Calculated results with some random noise added

Within approximate HSE06, the Sc–Ti complex (Sc_Hf–Ti_Hf) in hafnium oxide (space group Pca21) (remark: some electrons of Sc_Hf–Ti_Hf(-6) may be the host's own; Sc_Hf–Ti_Hf(-6) may not be converged) is found to have an association energy for Fermi level at the conduction band minimum (isolated defects minus complex) of -0.22 eV.
The Sc–vacancy complex (Sc_Si–V_Si) in 4H-silicon carbide was studied in approximate HSE06 (remark: Sc_Si–v_Si(-2) can rearrange into a lower defect; Sc_Si–v_Si can rearrange into a lower defect; v_Si can rearrange into a lower defect), where its association energy for (Sc_Si–V_Si)^-2 formed from Sc_Si^-1 + V_Si^-1 (isolated defects minus complex) equals -0.89 eV.
Ca on Al's site next to Y on Al's site in wurtzite AlN (space group P63mc) was studied in approximate HSE06, where its association energy for (Ca_Al–Y_Al)^-1 formed from Ca_Al^-1 + Y_Al^0 (isolated defects minus complex) equals -0.08 eV.
Within approximate HSE06, Al on Ga's site next to Al on Zn's site in InGaZnO4 (space group P2/m) (an ordered alloy) is found to have an association energy for neutral pair from neutral constituents (isolated defects minus complex) of 0.51 eV.